Estimates for ideal, clean interfaces

VIr₃(111) deposited on Hf₂Ge(112) was studied in estimated r²SCAN+rVV10, where its work of separation equals 4.55 J/m².

SiC₂N₄(100) deposited on BaAu₂O₄(100) was studied in estimated r²SCAN+rVV10, where its work of separation equals 1.23 J/m².

Within estimated r²SCAN+rVV10, P42/mnm MgF2(101) on P42/mnm TiO2(110) is found to have a work of separation of 0.87 J/m².

YGe₃(001) deposited on RbHoS₂(112̄0) was studied in estimated r²SCAN+rVV10 (remark: this method failed a lab check: work of separation), where its work of separation equals 0.76 J/m².

TiSi₂(010) (Cmcm) deposited on YGe₃(010) was studied in estimated r²SCAN+rVV10, where its work of separation equals 2.91 J/m².

VN(100) deposited on PdCoO₂(011̄5) was studied in estimated r²SCAN+rVV10, where its work of separation equals 2.19 J/m².

Nb₃Se₄(101̄0) deposited on TiW(100) [bcc (100)] was studied in estimated r²SCAN+rVV10, where its work of separation equals 2.24 J/m².

Nb₃B₄(001) deposited on MgSiN₂(010) was studied in estimated r²SCAN+rVV10 (remark: this method failed a lab check: work of separation), where its work of separation equals 2.52 J/m².

Pm-3m CoGa(111) on R-3m Y2C(0001) was studied in estimated r²SCAN+rVV10, where its work of separation equals 3.22 J/m².

Within estimated r²SCAN+rVV10, ZrB₁₂(100) deposited on CaCN₂(011̄2) (remark: this method failed a lab check: work of separation) is found to have a work of separation of 1.17 J/m².

Nb₂AlC(0001) deposited on ZrNi₃(0001) was studied in estimated r²SCAN+rVV10, where its work of separation equals 4.88 J/m².